Machine-learning estimates.

The (010) surface of Sr2HfScO6 in P21/c was studied in ML-r2SCAN, where its surface energy equals 1.06 J/m^2.

Zr6FeAl2 in contact with GaN(0001) was studied in ML-r2SCAN with HSE06 band edges (remark: this method failed a lab check), where its n-type barrier height equals 0.65 eV.

the interface of InGaP (In fraction 0.0625) with In0.8125Ga0.1875As0.3125P0.6875, coherently strained to (001)-oriented GaAs was studied in ML-HSE06 + spin-orbit coupling (remark: this method failed a lab check), where its electron barrier from the first layer into the second layer equals -0.32 eV.

a-Zr0.35Cu0.3Zn0.2Si0.15 was studied in ML-r2SCAN (remark: a learned potential made the glass), where its per-atom formation energy equals -0.28 eV per atom.

the interface of GaAsP (P fraction 0.875) with AlGaAs (Al fraction 0.875), coherently strained to (110)-oriented GaP was studied in ML-HSE06 + spin-orbit coupling (remark: this method failed a lab check), where its electron barrier from the first layer into the second layer equals -0.58 eV.

Fr2NiO2 in I4/mmm was studied in ML-r2SCAN+rVV10, where its formation energy equals -1.24 eV per atom.

Within an ML model of a dielectric-dependent hybrid + spin-orbit coupling, the interface of PbZrO3 with KTa0.75Nb0.25O3, coherently strained to (001)-oriented KTa0.75Nb0.25O3 (remark: this method failed a lab check) is found to have an electron barrier from the first layer into the second layer of -0.60 eV.

crystalline WZr on amorphous Al2O3 was studied in ML-r2SCAN (remark: a learned potential made the glass; this method failed a lab check), where its effective work function (EWF) equals 3.77 eV.

Mo2B in contact with AlGaN2(10-10) was studied in ML-r2SCAN with HSE06 band edges (remark: this method failed a lab check), where its n-type barrier height equals 1.68 eV.

Within ML-r2SCAN+rVV10, glassy Sn0.43In0.31Ba0.14Zn0.12O1.59 (remark: a learned potential made the glass) is found to have a material density of 6.36 g/cm³.

amorphous Ti77Al23 oxide was studied in ML-r2SCAN with HSE06's shift (remark: a learned potential made the glass; this method failed a lab check), where its estimated Tauc gap energy ET equals 4.06 eV.

The (10-12) surface of yttrium aluminum nitride Y3AlN in P6_3/mmc was studied in ML-r2SCAN, where its electron work function equals 3.11 eV.